{"formula": "Br5 Cs1 Sr2", "sg": "Immm", "xc": "ML-r2SCAN+rVV10", "electron band mass [mₑ]": 0.46}
{"formula": "Ga1 Ge1 Ti3", "sg": "Cmcm", "case": "(011) facet", "xc": "ML-r²SCAN", "electron work function [eV]": 3.99}
{"formula": "As2 Sn1", "sg": "Pbam", "xc": "ML-r2SCAN and r2SCAN+rVV10", "electronic dielectric constant": 13.0}
{"formula": "Sr3Ti2O7(001)/AgYTe2(100)", "xc": "ML-r2SCAN+rVV10", "remark": "this method failed a lab check", "work of separation [J m-2]": 0.24}
{"formula": "Cs2 Ge1 Te3", "sg": "Cm", "xc": "ML-r²SCAN", "clamped-ion permittivity ε∞ computed with the r2SCAN functional": 5.11}
{"formula": "amorphous N2Ti2O9 on monolayer MoSe2", "xc": "ML-r2SCAN with hybrid band edges", "remark": "a learned potential made the glass; this method failed a lab check", "conduction band offset (barrier for electrons) [eV]": -0.08}
{"formula": "amorphous Si49N34H12O5 at 2.493 g/cm³", "xc": "ML-r2SCAN+rVV10", "remark": "a learned potential made the glass", "formation energy [eV atom⁻¹]": -0.76}
{"formula": "CuAu(101) deposited on rutile-type MgF2(100)", "xc": "ML-r2SCAN+rVV10 with HSE06 band edges", "n-type barrier height [eV]": 2.98}
{"formula": "Ca2 Li1 O4 Tl1", "sg": "I4/mmm", "xc": "ML-r2SCAN+rVV10", "remark": "without LO-TO splitting", "highest phonon wavenumber at q = 0 (without LO–TO splitting) [cm⁻¹]": 518}
{"formula": "TiSe", "sg": "P63/mmc", "xc": "ML-r²SCAN", "room-temperature resistivity [μΩ cm]": 72}
{"formula": "Ta host with Sb solute at T = 500 K", "xc": "ML-r²SCAN", "free energy change per solute atom on segregation from the bulk to grain boundaries [eV]": -0.74}
{"formula": "Br5 Sr1 Tl3", "sg": "C2/c", "xc": "ML-r2SCAN+U+rVV10", "estimated band gap [eV]": 3.40}